Estimated by a model fitted to DFT

Formula	Space group	Case	Method	Remark	Result
c-boron nitride	-	vanadium in an interstitial position neighboring Fe in an interstitial position	ML-predicted hybrid DFT (HSE06)	-	binding energy (Fe<sub>i</sub><sup>••</sup> + vanadium<sub>i</sub><sup>••</sup> → (Fe<sub>i</sub>–vanadium<sub>i</sub>)<sup>••••</sup>, energy released on pairing) -1.59 eV
Hf0.5Zr0.5O2 in hafnia's polar orthorhombic form, with Hf and Zr in alternate (001) planes	-	O interstitial beside a Ca atom occupying a Zr site	ML-estimated HSE06	-	binding energy (positive if they attract) (Ca_Zr(0) + O_i(0) → Ca_Zr–O_i(0)) 1.4 eV
hexagonal La2O3	P-3m1	nearest-neighbor pair of interstitial Cr and Si replacing a La atom	ML-predicted HSE06	shallow levels aren't counted	thermodynamic charge transition level (+7/+5) from the valence band 0.42 eV
θ-Al2O3	-	first-neighbour pair formed by a single Cl atom replacing O and N at a site normally held by O	ML-estimated HSE06	-	binding energy (positive if they attract) (between neutral defects) 4.59 eV
4H-SiC	-	Ba on the C sublattice next to an extra F atom between lattice sites	estimated HSE06	-	binding energy (positive if they attract) (Fermi level at the conduction band's bottom) 0.12 eV
wurtzite AlN	P63mc	extra Na atom between lattice sites adjacent to Ge occupying one Al site	surrogate HSE06	shallow levels aren't counted	ε(-1/-2) − E_V 5.54 eV
diamond	-	extra, interstitial hydrogen atom beside phosphorus substituting for carbon	ML-estimated HSE06	-	binding energy of the complex formed via P_C(+1) + H_i(0) → P_C–H_i(+1) -0.22 eV
sinoite (Si2N2O)	-	Cl occupying one N site paired with Re occupying one Si site at nearest-neighbour distance	ML-predicted HSE06	shallow levels aren't counted	transition level below conduction band (-2/-3) 0.08 eV
HfSiO4	I41/amd	La occupying one Hf site and the Ag-on-Si substitution on neighbouring sites	estimated HSE06	-	defect-pair binding energy for Ag_Si(-3) + La_Hf(-1) → Ag_Si–La_Hf(-4) -0.83 eV
CoSi2	Fm-3m	Al_Si bound to a nearest-neighbour Si vacancy, fluorite-type	ML-estimated r2SCAN	-	long-range migration barrier 1.87 eV
bromellite (BeO)	-	complex of Si replacing a Be atom and a Be vacancy	ML-predicted HSE06	-	complex binding energy with E_F at the conduction band's bottom -1.65 eV
diamond cubic Si	Fd-3m	Cl interstitial paired with the Pd-on-Si substitution at nearest-neighbour distance	ML-estimated HSE06	shallow levels aren't counted	(0/-1) level measured from the valence band maximum 0.98 eV
quartz-type GeO2	-	B at a Ge site paired with C substituting for O	ML-estimated HSE06	-	energy gain upon B_Ge(-1) + C_O(+1) → B_Ge–C_O(0) 2.44 eV
diamond-cubic Ge	Fd-3m	P on Ge's site next to Te on Ge's site	ML-predicted HSE06	-	binding energy (positive if they attract) (Fermi level at the conduction band's bottom) 0.33 eV
zinc-blende AlAs	-	Mg replacing an Al atom paired with Sb on the Al site	ML-HSE06	-	pair binding energy (Mg_Al(-1) + Sb_Al(0) → Mg_Al–Sb_Al(-1)) 0.11 eV
polar orthorhombic HfO2	Pca21	La occupying one Hf site paired with Ba substituting for Hf at nearest-neighbour distance	surrogate HSE06	-	binding energy associated with Ba_Hf(+1) + La_Hf(0) → Ba_Hf–La_Hf(+1) 0.31 eV
monoclinic gallium oxide	-	complex of interstitial vanadium and a vacancy on the O sublattice	ML-predicted HSE06	-	association energy for V_O⁰ + vanadiumᵢ⁰ -> (V_O-vanadiumᵢ)⁰ (positive if bound) 0.69 eV
zircon (ZrSiO4)	-	single La atom replacing Zr immediately neighbouring As on the O sublattice	estimated HSE06	shallow levels aren't counted	+5/+4 thermodynamic level below the CBM 6.41 eV
bulk 2H-WSe2	-	Be occupying one W site directly beside the Re_W substitutional defect	ML-HSE06	-	neutral complex dissociation energy 1.37 eV
cubic InP	F-43m	O at a site normally held by P adjacent to La on the In sublattice	ML-predicted HSE06	shallow levels aren't counted	transition level above valence band (+1/0) 1.12 eV
zinc-blende ZnSe	-	F on Se's site next to a vacancy of Zn	surrogate HSE06	-	binding energy (positive if they attract) (Fermi level at the valence band's top) 0.88 eV
In2O3	-	interstitially diffusing Ru, q = +1, bixbyite	ML-predicted r2SCAN	-	energy barrier for diffusion (excluding formation) 1.22 eV
zinc-blende CdTe	-	extra O atom between lattice sites and an interstitial Fe atom side by side	surrogate HSE06	shallow levels aren't counted	+1/0 charge-state transition energy above the VBM 0.96 eV
wurtzite GaN	-	In replacing a Ga atom next to a Zr atom occupying a Ga site	ML-HSE06	-	binding energy (positive if they attract) (Fermi level at the valence band's top) 0.02 eV
bulk 2H-WS2	-	F on S's site next to O on S's site	ML-estimated HSE06	shallow levels aren't counted	transition level above valence band (0/-1) 1.41 eV
zinc-blende ZnTe	-	sodium at a zinc site next to phosphorus on the zinc site	surrogate HSE06	-	binding energy of the 0 complex 0.6 eV
wurtzite ZnO	-	nearest-neighbour configuration of a vacancy left by a missing Zn atom and an interstitial F atom	surrogate HSE06	-	stabilization energy of the pair in v_Zn(+1) + F_i(0) → v_Zn–F_i(+1) 2.07 eV
TiC	-	Ge_Ti with a neighbouring V_Ti, rock-salt	surrogate r2SCAN	-	diffusion barrier 4.86 eV
monoclinic ZrO2	P21/c	extra, interstitial Mn atom next to an O atom at an interstitial site	ML-HSE06	-	fixed-charge binding energy (q = -3) -0.04 eV
InGaZnO4	P2/m	O vacancy paired with one B atom in place of a host Zn atom at nearest-neighbour distance, an ordered alloy	ML-estimated HSE06	shallow levels aren't counted	+3/+1 level, VBM-referenced 2.59 eV
TiO2	-	+3 state of vacancy-mediated Br_O (V_O partner), rutile	estimated HSE06	-	migration barrier 1.82 eV
α-quartz SiO2	-	Hf_Si-Fe_i complex	ML-estimated HSE06	shallow levels aren't counted	ε(+2/+1) measured down from the conduction band edge 6.26 eV